Properties predicted by machine learning (not first-principles results)

According to ML-HSE06+SOC, the InₓAl₁₋ₓN (x = 0.0625)–AlₓGa₁₋ₓN (x = 0.0625) heterointerface, strained to Al₀.₃₁₂₅Ga₀.₆₈₇₅N (101̄0) (remark: this method failed a lab check) has a conduction band step from In₀.₀₆₂₅Al₀.₉₃₇₅N to Al₀.₀₆₂₅Ga₀.₉₃₇₅N of -0.76 eV.